Surrogate-model predictions

Within surrogate r2SCAN+rVV10, RbHoO2(10-14) on a Cd2GeAs4(001) substrate is found to have an ideal work of separation (W_sep) of 0.62 J m⁻².